Calculated results with some random noise added

Q: What does approximate r2SCAN give for Zr(i)^+4 in Ga2O3 (β-phase) (remark: In r2SCAN a form with the displaced host atom further from the guest, or the host further rearranged, lies up to 0.2 eV below the lowest compact form)?
A: The migration enthalpy (along [0 1 0]) is 1.27 eV.

Q: What does approximate r2SCAN give for vacancy-assisted Sn on Y sites (with V_Y) carrying total charge -2 in YOF (space group R-3m) (rhombohedral)?
A: The migration barrier (within the (0 0 1) plane) is 3.56 eV.